Estimates, from a fitted model

Columns: ML-estimated index of refraction; ML-estimated band gap [eV]; ML-estimated high-frequency permittivity; ML-estimated shear modulus [gigapascals]
K3Sc2P3O12 1.6, 5.72, 2.7, 45.4
RbLaSO 2.0, 4.06, 3.9, 28.2
CsKAgC4N5 1.5, 4.80, 2.4, 5.1
Ni2HfF8(H2S)6 1.7, 3.13, 2.9, 12.5
Na6Se2ClO8F 1.5, 5.19, 2.2, 17.3
Cu3BrF11 1.6, 2.83, 2.6, 13.7
CoRuO3 2.8, 0.63, 10, 69
Ba4NdB3O10 1.8, 5.29, 3.2, 31.6
Pr2CuNa4S2O12 1.7, 3.01, 2.8, 28.5
AgH3BrCl3 1.7, 4.58, 3.0, 4.62
Gd2Mn3O27Se9 1.9, 3.50, 3.7, 23.3
orthorhombic CsGdTiO4 [Imma, orthorhombic] 2.0, 4.27, 3.9, 42.2
Fe1.05Mn0.0095Ga0.0005Ge0.96H6O6 1.7, 3.14, 2.9, 33.3
NaFeVHO5 2.0, 1.92, 3.9, 35.1
cubic Ag6AsBrO5 [F-43m, cubic] 2.2, 1.67, 4.8, 15.7
Lu3NbPtO9 2.3, 2.48, 4.9, 77
Cs1.6Li0.4H2SO5 1.5, 6.80, 2.3, 9.4
F2 1.4, 6.13, 2.2, 3.52
NaB0.7Ga0.3F4 1.3, 9.11, 1.7, 12.4
NaH6Si2PO3S 1.7, 4.68, 2.9, 9.4
Rb3Mg3NiN3O13 1.6, 3.50, 2.5, 23.3
LiMgBr3 1.8, 6.55, 3.2, 13.0
monoclinic lanthanum sulfate [C2/c, monoclinic] 1.6, 7.43, 2.8, 26.9
cubic Na6S2IFO8 [Fm-3m, cubic] 1.5, 5.81, 2.2, 17.7
Tl3VFeAsO7 2.2, 1.92, 4.6, 19.8
LaEuO3 2.1, 3.63, 4.3, 57
PtBiSe2I 3.7, 0.77, 12, 15.2
cubic Cs2Zn2Cr3O12 [P213, cubic] 1.9, 2.27, 3.4, 14.9
Ba2HfIrO6 1.5, 1.04, 6.5, 75
Na2FeCl4 1.6, 3.31, 2.7, 11.9
Sr0.5Ca0.5BrCl 1.8, 6.37, 3.1, 13.9
Eu0.9Sr0.1Lu2O4 2.0, 3.14, 4.1, 71